Ba2InAl3 [Cm]; ML-r²SCAN; plasma frequency 1.94 eV
LiPdGa2 [Fm-3m]; ML-r²SCAN; plasma frequency 7.54 eV